Machine-learning estimates, not calculations

At the ML-predicted DFT-HSE06 level, Y on Hf's site next to interstitial N in monoclinic HfO2 (P21/c) shows a binding energy of the complex for (Y_Hf–N_i)^{4-} formed from Y_Hf^{-} + N_i^{3-} (positive if bound) of -0.35 eV.